ML estimates for real and hypothetical materials

Calculations on In0.125Al0.875As0.25Sb0.75/AlAs on GaAs(001) with ML-HSE06 + spin-orbit coupling (remark: this method failed a lab check) yield an electron barrier from the first layer into the second of 0.12 eV. With ML-HSE06 + spin-orbit coupling, we obtain for the junction between GaSb and AlAsSb (Sb content 37.5%) (substrate: Al0.8125Ga0.1875Sb(001)) (remark: this method failed a lab check) an electron barrier from the first layer into the second of 0.06 eV. With ML-HSE06 + spin-orbit coupling, we obtain for In0.6875Ga0.3125P/In0.3125Al0.5Ga0.1875As0.625P0.375 on GaAs(001) (remark: this method failed a lab check) an electron barrier from the first layer into the second of 0.31 eV. With ML-HSE06 + spin-orbit coupling, we obtain for the junction between ZnSTe (Te content 68.75%) and InAsP (P content 31.25%) (substrate: InP(001)) (remark: this method failed a lab check) an electron barrier from the first layer into the second of -0.97 eV.